## Cu₃GeSe₄ (space group I4̄2m)
ML-r2SCAN results
ħω_p: 3.01 eV

## BaGe2As2 (space group P42mc), C on As's site, in the growth that favours it most
ML-r2SCAN with HSE06 band edges results
remark: further charges may be stable
energy of defect formation with the Fermi level at the gap centre: 2.73 eV

## AlₓGa₁₋ₓAs (x = 0.125)/GaAs₁₋ₓSbₓ (x = 0.1875) heterojunction, strained to InP (110)
ML-HSE06 + spin-orbit coupling results
remark: this method failed a lab check
band offset VBM(Al₀.₁₂₅Ga₀.₈₇₅As) − VBM(GaAs₀.₈₁₂₅Sb₀.₁₈₇₅): -0.21 eV

## La₂W₄S₆O₅ (space group P2₁)
ML-r2SCAN results
electronic part of the relative permittivity (εel): 7.79

## Mg₃Zr₁₆ZnN₂₀ (space group Immm), (011) surface plane
ML-r2SCAN results
work function: 2.66 eV

## Re₆CrN₇ (space group P3₁)
ML-r2SCAN results
elastic shear modulus: 211 GPa

## Ba₂GeS₄ (space group Pnma), (001) surface plane
ML-r2SCAN+rVV10 results
surface energy γ: 0.48 J/m^2

## Ta₃B₄/In₂AsP(001) Schottky junction
ML-r2SCAN results
interfacial energy: 1.45 J/m^2